Crystal  Space group  System  Method  Energy to exchange two nearby atoms [eV]
Ti3Mg5  Pbam  Mg_Ti + Ti_Mg antisite pair, charge: 0  ML-r2SCAN  0.43
VPd3  I4/mmm  V and Pd on each other's sites, charge: 0  ML-r2SCAN  0.76
LiMg2Tl2IrF16  C2/c  F and Mg on each other's sites, charge: 0  ML-r2SCAN  4.07
Zr4SnSi  P4/mcc  Si and Sn on each other's sites, charge: 0  ML-r2SCAN  0.40
Ti3Ni4B4C3  I4/mmm  B and Ni on each other's sites, charge: 0  ML-r2SCAN  2.52
K2ZnS2  Ibam, #72  K–Zn exchange defect, charge: 0  ML-r2SCAN  2.85
Ti6VGa  P-6m2  Ga_Ti + Ti_Ga antisite pair, charge: 0  ML-r2SCAN  0.50
Ba3SrEuHg  Pm  Hg_Sr + Sr_Hg antisite pair, charge: 0  ML-r2SCAN  0.45
MgPd3As  C2/m  As_Pd + Pd_As antisite pair, charge: 0  ML-r2SCAN  1.71
Ba3Lu2O6  I4/mmm  Ba_Lu + Lu_Ba antisite pair, charge: 0  ML-r2SCAN  2.31
BaZnSi  P63/mmc  Si_Zn + Zn_Si antisite pair, charge: 0  ML-r2SCAN  0.72
Ba3LiY7Zn3Te17  C2/c  Zn_Y + Y_Zn antisite pair, charge: 0  ML-r2SCAN  1.57
Ca3Ga4Ge6  C2/m  Ga_Ge + Ge_Ga antisite pair, charge: 0  ML-r2SCAN  0.35
NiAl7  Fm-3m  Al_Ni + Ni_Al antisite pair, charge: 0  ML-r2SCAN  0.80
Ca4MgAg3  R-3m  Ag_Mg + Mg_Ag antisite pair, charge: 0  ML-r2SCAN  -0.11
CaBiO3  P21/c  Bi_Ca + Ca_Bi antisite pair, charge: 0  ML-r2SCAN  0.44
ScAlSiO5  Pna21  Sc_Si + Si_Sc antisite pair, charge: 0  ML-r2SCAN  3.23
CrGa4Ge  I4/mcm  Ge and Ga on each other's sites, charge: 0  ML-r2SCAN  0.20
HfAl2Ge2Rh4S15  Fmmm  Rh_S + S_Rh antisite pair, charge: 0  ML-r2SCAN  3.56
La4YAl3N8  P1  Al and La on each other's sites, charge: 0  ML-r2SCAN  3.48
Sn3Cu  Pm-3n  Sn_Cu + Cu_Sn antisite pair, charge: 0  ML-r2SCAN  1.18
Ba8RhIr2  C2/m  Rh_Ba + Ba_Rh antisite pair, charge: 0  ML-r2SCAN  3.04
CaHg2O3  P63/mcm  Hg and Ca on each other's sites, charge: 0  ML-r2SCAN  1.81
BeGeN2  Pna21  Ge_Be + Be_Ge antisite pair, charge: 0  ML-r2SCAN  2.27